Estimated by a model fitted to DFT

Formula; Method; Remark; Result
trigonal Ta₂C (01-11) covered by orthorhombic ScGe₂ (001); ML-estimated r2SCAN+rVV10; -; ideal work of separation (W_sep) 2.74 J/m^2
α-Ta (110) covered by tetragonal Ir₃Si (001); ML-estimated r2SCAN+rVV10; -; ideal work of separation (W_sep) 6.46 J/m^2
tetragonal RbAgO (101) covered by orthorhombic BiTi₈O₇ (010); ML-estimated r2SCAN+rVV10; this method failed a lab check: work of separation; ideal work of separation (W_sep) 1.06 J/m^2
cubic Si (100) covered by cubic MgAu (111); ML-estimated r2SCAN+rVV10; this method failed a lab check: work of separation; ideal work of separation (W_sep) 2.21 J/m^2
Au (001) in contact with SiO₂ (001) (α-cristobalite structure); ML-estimated r2SCAN+rVV10; this method failed a lab check: a work of adhesion's change between two substrates; separation work 1.21 J/m^2
hexagonal CaAgAs (10-10) covered by hexagonal YGa₂ (11-20); ML-estimated r2SCAN+rVV10; this method failed a lab check: work of separation; ideal work of separation (W_sep) 2.31 J/m^2
P-6m2 ZrTe(11-20) on Fm-3m Cu(111); ML-estimated r2SCAN+rVV10; -; ideal work of separation (W_sep) 2.03 J/m^2
P63/mmc C(0001) on P42/m PdS(101); ML-estimated r2SCAN+rVV10; this method failed a lab check: work of separation; ideal work of separation (W_sep) 0.32 J/m^2